Provenance: each value below was estimated by a machine-learned model emulating the named method, and none was calculated or measured. Some random noise has been added.

Our ML-HSE06 estimate of the overall binding energy for a cluster of three Sb and one Sn substituted next to a vacancy in diamond cubic Si (remark: all defects neutral) is about 5.2 eV.
ML-HSE06 complex binding energy for neutral pair from neutral constituents (> 0 is attractive) for Pd<sub>i</sub>–As<sub>Ge</sub> in zinc-blende SiGe (ordered alloy): 0.5 eV.
Result for substitutional Ti paired with interstitial Cu (Ti_Ge–Cuᵢ) in diamond-cubic Ge (Fd3̄m), ML-HSE06 level, association energy (neutral pair from neutral constituents, positive = bound): about 0.49 eV.
The ML-HSE06 binding energy (positive if they attract) (between neutral defects) for the Fe–Ca complex (Fe_Si–Ca_Ge) in zinc-blende Si0.5Ge0.5 (ordered alloy structure) is 1.85 eV.
If ML-HSE06 is used for the complex formed by a Ta dopant on a Si site and a Ru interstitial defect in zinc-blende SiGe (alloy with ordered site occupancy), the resulting E_bind for neutral pair from neutral constituents (energy cost of separating the pair) is 1.69 eV.
Evaluating the pair binding energy (neutral defects, energy released on pairing) for interstitial Ru next to interstitial vanadium in zinc-blende SiGe (F-43m, an ordered alloy) with ML-HSE06 gives 1.0 eV.
